Estimated by a model fitted to DFT

film of hexagonal titanium (0001) on tetragonal dihafnium silicide (101) by surrogate r2SCAN+rVV10 → ideal work of separation 4.09 J m⁻²